According to ML-r2SCAN with HSE06 band edges, a VNi3 contact to Ga2AsP(001) (remark: this method failed a lab check) has an n-type SBH of 1.08 eV.

According to an ML model of a dielectric-dependent hybrid + SOC, a LaSc0.75Y0.25O3/SrZr0.5Ge0.5O3 heterostructure, pseudomorphic on SrZrO3(001) (remark: this method failed a lab check) has a valence band offset Ev(LaSc0.75Y0.25O3) − Ev(SrZr0.5Ge0.5O3) of 0.28 eV.

According to ML-r²SCAN, amorphous Hf30.7Mg3.2Sr1.8O60.5N3.9 (remark: a learned potential made the glass) has a static k value of 18.9.

At the ML-r²SCAN level, amorphous calcium-zirconium-molybdenum (72 at.% Ca, 21 at.% Zr and 7 at.% Mo) (remark: a learned potential made the glass) shows an E_form of 0.19 eV/atom.

At the ML-r²SCAN level, LaMgAsO(001) (#129) shows an IP of 4.24 eV.

According to ML-HSE06 + SOC, Si0.53125Ge0.40625Sn0.0625/Si0.78125Ge0.21875 on Ge(110) (remark: this method failed a lab check) has a valence band offset Ev(Si0.53125Ge0.40625Sn0.0625) − Ev(Si0.78125Ge0.21875) of 0.16 eV.

At the ML-HSE06 + SOC level, an In0.6875Ga0.3125As0.5625P0.4375/InAlP (In content 31.25%) heterostructure, pseudomorphic on InP(001) (remark: this method failed a lab check) shows a valence band offset Ev(In0.6875Ga0.3125As0.5625P0.4375) − Ev(In0.3125Al0.6875P) of 0.37 eV.

According to ML-r²SCAN, NaMn2Ga3PPt3 (P4/nmm) has a ρ(300 K) of 43.3 uOhm cm.